Surrogate-model predictions

1. InP (F-43m), Ti_int in the 0 charge state, zinc-blende: ML-predicted r2SCAN kinetic barrier to long-range diffusion 1.14 eV
2. ZrO2 (P42/nmc), Cr interstitial carrying total charge +2, tetragonal: surrogate r2SCAN hopping barrier for long-range diffusion 2.06 eV
3. Y3Al5O12 (Ia-3d), Hf migration by the interstitial mechanism, garnet, charge +4: surrogate r2SCAN energy barrier for diffusion (excluding formation) 1.61 eV
4. litharge-type SnO, N_i(+1): surrogate HSE06 energy barrier for diffusion (excluding formation) 1.49 eV
5. 4H-SiC, Co_C with a neighbouring V_C in the +2 charge state: estimated r2SCAN rate-limiting migration barrier 4.74 eV
6. AlN, interstitial P atom in charge state +1, wurtzite: ML-predicted HSE06 kinetic barrier to long-range diffusion 1.27 eV
7. GaP (F-43m), barium migration by the vacancy mechanism, zinc-blende, on Ga's site, paired with a vacancy of Ga, charge -4: estimated HSE06 activation energy for migration 2.5 eV
8. Al2O3 (R-3c), Mo(i) carrying total charge 0, corundum: ML-estimated r2SCAN migration barrier 2.64 eV